Output of a DFT surrogate for known or invented materials

When the Zn$_x$Cd$_{1-x}$S (x = 0.5625)/GaP heterojunction on GaAs(001) is calculated with ML-HSE06 with spin–orbit coupling, the estimated energy gap of the second layer is 1.7 eV. When the GaAs$_{1-x}$Sb$_x$ (x = 0.3125)/In$_{0.625}$Al$_{0.375}$As$_{0.8125}$P$_{0.1875}$ heterojunction on InAs(110) is calculated with ML-HSE06 with spin–orbit coupling, the estimated energy gap of the second layer is 0.8 eV. When the In$_x$Ga$_{1-x}$As (x = 0.9375)/In$_{0.25}$Ga$_{0.75}$As$_{0.25}$Sb$_{0.75}$ heterojunction on InP(001) is calculated with ML-HSE06 with spin–orbit coupling, the estimated energy gap of the second layer is 0.42 eV. When In0.5625Al0.4375As/In0.75Ga0.25As on InP(001) is calculated with ML-HSE06 with spin–orbit coupling, the estimated energy gap of the second layer is 0.45 eV. We ran ML-HSE06 with spin–orbit coupling on the Mg$_x$Zn$_{1-x}$O (x = 0.25)/In$_{0.125}$Al$_{0.6875}$Ga$_{0.1875}$N heterojunction on GaN(0001) and found that its estimated energy gap of the second layer is 3.7 eV. We ran ML-HSE06 with spin–orbit coupling on In0.1875Ga0.8125As0.5625P0.4375/GaAs0.5P0.5 on GaAs(001) and found that its estimated energy gap of the second layer is 1.7 eV. When the InAs/AlAs$_{1-x}$Sb$_x$ (x = 0.75) heterojunction on In$_{0.125}$Al$_{0.875}$Sb(001) is calculated with ML-HSE06 with spin–orbit coupling, the estimated energy gap of the second layer is 1.2 eV. When the Al$_x$Ga$_{1-x}$As (x = 0.25)/Al$_x$Ga$_{1-x}$P (x = 0.25) heterojunction on GaAs(001) is calculated with ML-HSE06 with spin–orbit coupling, the estimated energy gap of the second layer is 1.7 eV. We ran ML-HSE06 with spin–orbit coupling on In0.5Ga0.5P/In0.125Al0.0625Ga0.8125As0.1875P0.8125 on GaAs(001) and found that its estimated energy gap of the second layer is 1.8 eV. When In0.1875Al0.125Ga0.6875As0.875P0.125/MgSe0.6875Te0.3125 on GaSb(110) is calculated with ML-HSE06 with spin–orbit coupling, the estimated energy gap of the second layer is 2.8 eV. We ran ML-HSE06 with spin–orbit coupling on the In$_x$Ga$_{1-x}$As (x = 0.0625)/Al$_x$Ga$_{1-x}$As (x = 0.6875) heterojunction on GaAs(110) and found that its estimated energy gap of the second layer is 1.9 eV. We ran ML-HSE06 with spin–orbit coupling on the ZnO/Al$_x$Ga$_{1-x}$N (x = 0.75) heterojunction on GaN(10$\bar{1}$0) and found that its estimated energy gap of the second layer is 4.0 eV.